# Estimates from a network trained on simulations

Calculations on MoNb on an a-HfO<sub>2</sub> substrate with ML-DFT (r2SCAN) (remark: a learned potential made the glass) yield an unrelaxed W<sub>ad</sub> of 2.83 J/m2.